Surrogate-model predictions for known or invented materials:

Task: estimate the ML-DFT-r2SCAN result for AsBeGaSe (space group P3m1, trigonal).
Answer: high-frequency relative permittivity 8.0

Q: What does ML-HSE06, on the structure from r²SCAN0 give for As2O6Sr (space group C2/c, monoclinic)?
A: The high-frequency dielectric constant (HSE06) is 2.90.

Task: estimate the ML-DFT-HSE06 result for LuAlO3 (LuAP) (space group Cmcm, orthorhombic).
Answer: high-frequency relative permittivity 3.30

Task: estimate the ML-DFT-HSE06 result for ZnSe2 (zinc diselenide) (space group Pa-3, cubic).
Answer: high-frequency relative permittivity 9.0

Task: estimate the ML-r²SCAN+U and HSE06 result for CaLaFeSnO6 (space group Pc).
Answer: high-frequency relative permittivity 4.42

Task: estimate the ML-r²SCAN and r²SCAN+rVV10 result for Mg2S4Th (space group Imma, orthorhombic).
Answer: high-frequency relative permittivity 5.07

Q: What does ML-DFT-r2SCAN give for Ag2GeMgSSe3 (space group R-3, rhombohedral)?
A: The high-frequency relative permittivity is 6.87.

Task: estimate the ML-DFT-HSE06 result for Cu2FO2Rh (space group Pnma, orthorhombic).
Answer: high-frequency relative permittivity 6.30

Task: estimate the ML-DFT-HSE06 result for Cs2La2Ti3O10 (space group I4/mmm).
Answer: high-frequency relative permittivity 4.28

Task: estimate the ML-DFT-r2SCAN result for Sc(TeO3)F (space group P-1).
Answer: high-frequency relative permittivity 3.73

Task: estimate the ML-r²SCAN and r²SCAN+rVV10 result for Mg2S5Sb2 (space group P2_1/c, monoclinic).
Answer: high-frequency relative permittivity 6.87

Q: What does ML-DFT-r2SCAN give for CdGePbS4 (space group I-4, tetragonal)?
A: The r2SCAN high-frequency relative permittivity is 6.67.

Task: estimate the ML-DFT-r2SCAN result for F4Ga2Te (space group Cmcm, orthorhombic).
Answer: r2SCAN high-frequency relative permittivity 4.16

Task: estimate the ML-DFT-r2SCAN result for Sr4Zr3O10 (space group P3m1).
Answer: r2SCAN high-frequency relative permittivity 4.02

Q: What does ML-DFT-r2SCAN give for AgAlAs2Mg (space group I-4, tetragonal)?
A: The r2SCAN high-frequency relative permittivity is 10.2.

Q: What does ML-DFT-HSE06 give for Al5Bi3S12 (space group P-1, triclinic)?
A: The high-frequency relative permittivity is 6.74.

Q: What does ML-r²SCAN and r²SCAN+rVV10 give for La2S2Te (space group P-31m, trigonal)?
A: The high-frequency relative permittivity is 6.51.

Task: estimate the ML-DFT-r2SCAN result for Ga4O9P2 (space group Pbam, orthorhombic).
Answer: high-frequency relative permittivity 3.30

Task: estimate the ML-r²SCANh result for BiO4Pa (space group P6_1, hexagonal).
Answer: high-frequency relative permittivity 5.15

Q: What does ML-DFT-r2SCAN give for Ca2Cl6IMg2SbSr (space group P-1, triclinic)?
A: The r2SCAN high-frequency relative permittivity is 3.50.

Q: What does ML-DFT-r2SCAN give for AgVO3 (silver metavanadate) (space group P-1, triclinic)?
A: The r2SCAN high-frequency relative permittivity is 5.44.

Q: What does ML-DFT-HSE06 give for RbFeF3 (space group P21/c)?
A: The high-frequency relative permittivity is 2.25.

Q: What does ML-DFT-HSE06 give for Al4As3Sb (space group P-43m, cubic)?
A: The high-frequency relative permittivity is 8.7.

Q: What does ML-r²SCANh give for LiS4SbZr (space group Imma, orthorhombic)?
A: The high-frequency relative permittivity is 7.88.

Q: What does ML-r²SCAN+U and HSE06 give for BiO5P (space group P2_12_12_1, orthorhombic)?
A: The high-frequency relative permittivity is 3.61.

Task: estimate the ML-DFT-r2SCAN result for CdO6TeTi (space group P312, trigonal).
Answer: r2SCAN high-frequency relative permittivity 4.33

Task: estimate the ML-DFT-r2SCAN result for Ba2O9SnTi3 (space group Pmm2, orthorhombic).
Answer: r2SCAN high-frequency relative permittivity 5.61

Task: estimate the ML-DFT-r2SCAN result for Al10Ga3Ni3O21Y (space group P2_1/c, monoclinic).
Answer: r2SCAN high-frequency relative permittivity 4.18

Q: What does ML-DFT-HSE06 give for C6H4F2 (difluorobenzene) (space group P2_1/c, monoclinic)?
A: The high-frequency relative permittivity is 2.64.

Q: What does ML-DFT-HSE06 give for Cl2ILa2N (space group C2/m, monoclinic)?
A: The high-frequency relative permittivity is 4.27.

Q: What does ML-DFT-HSE06 give for S2SiSr2Te2 (space group P2_1/m, monoclinic)?
A: The high-frequency relative permittivity is 5.68.

Task: estimate the ML-DFT-r2SCAN result for YN (yttrium nitride) (space group P6_3/mmc, hexagonal).
Answer: high-frequency relative permittivity 6.46